# ML estimates for real and hypothetical materials

* trigonal La2O3 (0001) covered by monoclinic AlGa3N4 (010) [wurtzite (11-20)], lattice match 2: ML-r²SCAN+rVV10 (remark: this method failed a lab check) work of interfacial separation 1.78 J m-2
* cubic CdSe (110) covered by rhombohedral CdCN2 (01-12): ML-r²SCAN+rVV10 (remark: this method failed a lab check) work of interfacial separation 0.43 J m-2